Approximate values from a learned model for materials that may not exist (not simulated directly):

We ran ML-r2SCAN on Ba₃Hf₄Ta₄O₂₁ (barium hafnium tantalum oxide) [P3c1, No. 158] and found that its tensile modulus is 175 GPa.